Values estimated by a neural network for known or invented materials (not calculations):

* C6H4N2O7 (space group P21, monoclinic): ML-r2SCAN+rVV10 shifted to the HSE06 gap direct absorption at 589 nm 0 per μm
* Pb12Cu8Cl2N4Ni (space group P21/c, monoclinic), (001) facet: ML-r2SCAN+rVV10 tensile surface stress averaged over directions 0.2 N/m